# ML estimates for known or invented materials (not simulated directly)

compound & symmetry & method & maximum thickness-shear electromechanical coupling coefficient k² [%] \\
\hline
ZnGa$_2$Se$_4$ (zinc gallium selenide) & I-42m & ML-r²SCAN+rVV10 and r²SCAN & 0 \\